Machine-learning estimates, not calculations

formula; method; remark; work of separation [J/m²]
Hf3Ge(100) (P4_2/n)/LaMg3(100) (Fm-3m); ML-estimated r²SCAN+rVV10; -; 2.5
Hf5Te4(110) (I4/m)/Ru7B3(10-10) (P6_3mc); ML-estimated r²SCAN+rVV10; -; 2.61
Pm-3m YAg(110) on P-31c Ti3O(0001); ML-estimated r²SCAN+rVV10; -; 2.98
Fd-3m LaMg2(110) on Cmcm BaPd(010); ML-estimated r²SCAN+rVV10; -; 1.1
Fm-3m Al(111) on I4/mcm Nb5Si3(110); ML-estimated r²SCAN+rVV10; -; 3.38
Rh(111) (Fm-3m)/ZrS2(0001) (P-3m1); ML-estimated r²SCAN+rVV10; this method failed a lab check: work of separation; 1.57
YPt3(100) (Pm-3m)/Ru5Si3(100) (Pbam); ML-estimated r²SCAN+rVV10; -; 4.21
SrF2(110) (Fm-3m)/Sc4C3(110) (I-43d); ML-estimated r²SCAN+rVV10; -; 1.03